Machine-learning estimates, not calculations

* polar orthorhombic HfO2, first-neighbour pair formed by the Na-on-Hf substitution and F on the O sublattice: ML-estimated HSE06 fixed-charge binding energy (q = +2) 0.49 eV